Sr2Ni(PO4)2 (space group P21/c); ML-r2SCAN+U; electron effective mass: 29 electron masses
Ga$_2$Mg$_2$PN$_5$ (space group No. 33); ML-r2SCAN+rVV10; bulk modulus: 176 GPa
a-As-Si-Se (28 at.% Si and 25 at.% Se, balance As); ML-r2SCAN+rVV10 (remark: a learned potential made the glass); formation energy: -0.07 eV/atom
Y in hcp Co at 400 K; ML-DFT (r2SCAN); free energy of segregation to grain boundaries: -1.38 eV
Ga$_{0.8125}$In$_{0.1875}$As/Al$_{0.8125}$In$_{0.1875}$As heterostructure on a (001) AlAs$_{0.6}$Sb$_{0.4}$ substrate; ML-HSE06 + SOC (remark: this method failed a lab check); hole barrier from the first layer into the second: 0.46 eV
Pd$_4$Ba$_3$Sb$_4$(011) (space group No. 71); ML-r2SCAN+rVV10; work function: 2.59 eV
amorphous silicon sodium titanium oxide (Si$_{0.72}$Na$_{0.25}$Ti$_{0.03}$O$_{1.625}$); ML-r2SCAN with HSE06's shift (remark: a learned potential made the glass; this method failed a lab check); predicted Tauc gap: 4.91 eV
TmIn2Cu2AsO11 (space group Imm2); ML-DFT (r2SCAN); shear modulus: 75 GPa
W$_{10}$Ra$_9$SrO$_{40}$ (space group No. 82); ML-DFT (r2SCAN); bulk modulus: 56 GPa
gold diantimonide on AlGaN$_2$(0001); ML-r2SCAN with HSE06 band edges (remark: this method failed a lab check); electron barrier: 1.44 eV
crystalline Hf$_3$Ta on an a-ZrO$_2$ substrate; ML-DFT (r2SCAN) (remark: a learned potential made the glass); unrelaxed work of separation: 4.60 J/m²
K3AuGe4 (space group Fm-3), (211) surface; ML-DFT (r2SCAN); ionization energy: 2.62 eV